Values estimated by a neural network for real and hypothetical materials (not calculations):

amorphous Si62Al26B12 oxide / ML-r²SCAN+rVV10 (remark: a learned potential made the glass) / density: 2.29 g/cm³
HfCo₅Te₁₆Rh₁₀ (P2₁, #4) / ML-HSE06 / estimated band gap: 0.00 eV
C₅H₈FNO₂(001) surface (P2₁2₁2₁, #19) / ML-r²SCAN+rVV10 / surface energy: 0.17 J/m2
BeW gate on a-Al₂O₃ / ML-r2SCAN (remark: a learned potential made the glass; this method failed a lab check) / effective work function: 3.94 eV